Within ML-r2SCAN, Ba2BNbO6 in #12 is found to have an electronic dielectric constant of 4.0. Within ML-HSE06 on a learned potential's paths, La vacancy migration in lanthanum niobium oxide (La3NbO7) in #63 (ion charge: 3, path: the easiest) is found to have a migration barrier of 1.7 eV. a-In–Te–Se–S (7 at.% In, 79 at.% Te, 5 at.% Se and 9 at.% S) was studied in ML-r²SCAN+rVV10 (remark: a learned potential made the glass), where its mass density ρm equals 5.5 g/cm3. The (10-10) surface of zinc thallium gallium oxide (Zn2TlGaO5) in #194 (from the bulk band edges) was studied in ML-r2SCAN, where its ionization energy equals 6.2 eV. Within ML-r2SCAN, Cu3Te2Cl in #9 is found to have a predicted band gap Eg of 0.0 eV. The (112) surface of cobalt silicide (CoSi2) in #141 was studied in an ML model of the study of adsorption in HSE06+D4 (starting from r²SCAN's structures), where its HSE06-D4 Ead of O equals -0.4 eV. The (0001) surface of titanium thallium carbide (Ti2TlC) in #194 was studied in ML-r2SCAN, where its E_vac − EF equals 4.5 eV. a-SiMgON (29.1 at.% Si, 7.3 at.% Mg, 59.8 at.% O and 3.8 at.% N) was studied in ML-r²SCAN with HSE06's shift (remark: a learned potential made the glass; this method failed a lab check), where its predicted Tauc optical gap equals 6.3 eV.